{"formula": "Tl2Ca(CS3)2", "sg": "R-3m", "xc": "ML-r2SCAN+rVV10", "estimated least direct gap with spin-orbit coupling [eV]": 2.43}
{"formula": "Ga2SiTe6", "sg": "C2/c", "xc": "ML-r2SCAN+rVV10", "estimated least direct gap with spin-orbit coupling [eV]": 1.05}
{"formula": "Li2EuYO4", "sg": "P2_1/c", "xc": "ML-HSE06 hybrid DFT", "estimated least direct gap with spin-orbit coupling [eV]": 3.33}
{"formula": "Au7H6MnIGa4", "sg": "C2", "xc": "ML-HSE06 hybrid DFT", "estimated least direct gap with spin-orbit coupling [eV]": 1.16}
{"formula": "Cs2ZrW3O12", "sg": "P2_1/c", "xc": "ML-r2SCAN meta-GGA", "estimated least direct gap with spin-orbit coupling [eV]": 3.48}
{"formula": "Ba3Ga2Sb4", "sg": "Pnma", "xc": "ML-HSE06 hybrid DFT", "estimated least direct gap with spin-orbit coupling [eV]": 0.56}
{"formula": "sodium triborate (NaB3O5)", "sg": "Pna2_1", "xc": "ML-GW (G₀W₀@r2SCAN)", "estimated least direct gap with spin-orbit coupling [eV]": 9.07}
{"formula": "BiSc3O6", "sg": "P2/c", "xc": "ML-r2SCAN meta-GGA", "estimated least direct gap with spin-orbit coupling [eV]": 2.79}
{"formula": "Ba16Ca7CdSb16", "sg": "P-1", "xc": "ML-HSE06 hybrid DFT", "estimated least direct gap with spin-orbit coupling [eV]": 1.39}
{"formula": "Pb(VO3)2", "sg": "P2_1/c", "xc": "ML-HSE06 hybrid DFT", "estimated least direct gap with spin-orbit coupling [eV]": 3.01}
{"formula": "Cd(AsF6)Cl", "sg": "C2", "xc": "ML-r2SCAN meta-GGA", "estimated least direct gap with spin-orbit coupling [eV]": 3.80}
{"formula": "NaSbGeF6", "sg": "C2/m", "xc": "ML-r2SCAN meta-GGA", "estimated least direct gap with spin-orbit coupling [eV]": 4.63}
{"formula": "InTeF", "sg": "P2_1/c", "xc": "ML-r2SCAN+rVV10", "estimated least direct gap with spin-orbit coupling [eV]": 1.70}
{"formula": "Cs4TeAu2I5", "sg": "C2/m", "xc": "ML-HSE06 hybrid DFT", "estimated least direct gap with spin-orbit coupling [eV]": 1.52}
{"formula": "FeSbS", "sg": "P21/c", "xc": "ML-r2SCAN meta-GGA", "estimated least direct gap with spin-orbit coupling [eV]": 0.85}
{"formula": "Ca(OH)F", "sg": "P212121", "xc": "ML-HSE06 hybrid DFT", "estimated least direct gap with spin-orbit coupling [eV]": 7.28}